Surrogate-model predictions

Within surrogate r2SCAN+rVV10, the SrTl(100)/zirconium triselenide (001) interface (remark: this method failed a lab check: work of separation) is found to have an ideal work of separation (W_sep) of 1.82 J/m².

Within surrogate r2SCAN+rVV10, the dimolybdenum nitride (101)/BeO₂H₂(001) interface (remark: this method failed a lab check: work of separation) is found to have an ideal work of separation (W_sep) of 0.97 J/m².

Within surrogate r2SCAN+rVV10, the MgPd(110)/Mo₃B₂(110) interface is found to have an ideal work of separation (W_sep) of 3.83 J/m².

Within surrogate r2SCAN+rVV10, the lithium chloride (100)/Ge₄As₂Te₇(0001) interface is found to have an ideal work of separation (W_sep) of 0.26 J/m².

Within surrogate r2SCAN+rVV10, the gold(111)/MgMoN₂(0001) interface (remark: this method failed a lab check: work of separation) is found to have an ideal work of separation (W_sep) of 2.4 J/m².

Imm2 Cu2SnTe3(121) on Fm-3m Ir(111) was studied in surrogate r2SCAN+rVV10, where its ideal work of separation (W_sep) equals 2.45 J/m².

the Ti₃Se₄(101̄0)/Mo₃Te₄(011̄2) interface was studied in surrogate r2SCAN+rVV10, where its ideal work of separation (W_sep) equals 1.28 J/m².

the nickel germanide (001)/AuSn(101̄0) interface was studied in surrogate r2SCAN+rVV10, where its ideal work of separation (W_sep) equals 1.64 J/m².

Within surrogate r2SCAN+rVV10, the cubic tantalum nitride (100)/hexagonal niobium nitride (101̄0) interface is found to have an ideal work of separation (W_sep) of 2.73 J/m².

the molybdenum disilicide (101)/barium disilicate (100) interface was studied in surrogate r2SCAN+rVV10 (remark: this method failed a lab check: work of separation), where its ideal work of separation (W_sep) equals 0.33 J/m².

P6/mmm NbAu2(11-20) on P63/mmc Co(10-11) was studied in surrogate r2SCAN+rVV10, where its ideal work of separation (W_sep) equals 4 J/m².

Within surrogate r2SCAN+rVV10, the zinc(0001)/HfGeTe₄(010) interface (remark: this method failed a lab check: work of separation) is found to have an ideal work of separation (W_sep) of 0.28 J/m².

Cmcm VB(010) on F-43m AlSb(110) was studied in surrogate r2SCAN+rVV10 (remark: this method failed a lab check: work of separation), where its ideal work of separation (W_sep) equals 2.87 J/m².

Within surrogate r2SCAN+rVV10, the zirconium(0001)/beryllium oxide (0001)A interface (remark: this method failed a lab check: work of separation) is found to have an ideal work of separation (W_sep) of 2.14 J/m².

Within surrogate r2SCAN+rVV10, the tantalum arsenide (001)/magnesium indium sulfide (100) interface (remark: this method failed a lab check: work of separation) is found to have an ideal work of separation (W_sep) of 2.45 J/m².

Within surrogate r2SCAN+rVV10, Cmcm YGe(111) on Pnma SrNbO3(010) is found to have an ideal work of separation (W_sep) of 1.75 J/m².

Within surrogate r2SCAN+rVV10, a film of calcium(111) on B-terminated ditantalum boride (001) (CuAl2 type) (remark: this method has passed no lab check, and failed one on pairs that react) is found to have a separation work of 2.46 J/m².

a film of sodium(110) on hafnium germanate (001) (scheelite type) was studied in surrogate r2SCAN+rVV10 (remark: this method failed a lab check: a work of adhesion's change between two substrates), where its separation work equals 1.62 J/m².

Within surrogate r2SCAN+rVV10, the beryllium(101̄1)/CaAg(001) interface is found to have an ideal work of separation (W_sep) of 2 J/m².

Within surrogate r2SCAN+rVV10, the HoHg(110)/AuSn(101̄1) interface is found to have an ideal work of separation (W_sep) of 2.11 J/m².

Fd-3m ZrW2(111) on Fm-3m BaO(100) was studied in surrogate r2SCAN+rVV10 (remark: this method failed a lab check: work of separation), where its ideal work of separation (W_sep) equals 1.46 J/m².

Within surrogate r2SCAN+rVV10, the lead sulfide (110)/magnesium germanium phosphide (001) interface is found to have an ideal work of separation (W_sep) of 0.62 J/m².

the platinum digermanide (010)/monoclinic alumina(100) interface was studied in surrogate r2SCAN+rVV10 (remark: this method failed a lab check: work of separation), where its ideal work of separation (W_sep) equals 0.36 J/m².

the HfIr₃(100)/lead sulfide (100) interface was studied in surrogate r2SCAN+rVV10 (remark: this method failed a lab check: work of separation), where its ideal work of separation (W_sep) equals 2.3 J/m².